Surrogate-model predictions

Mo2Ba3As4 (Cmcm) | ML-r²SCAN | formation energy: -0.87 eV/atom
hexagonal Li3P(10-10)/orthorhombic perovskite BaTiO3(100) heterostructure | ML-r2SCAN+rVV10 with HSE06 band edges | valence offset (film less substrate): 2.96 eV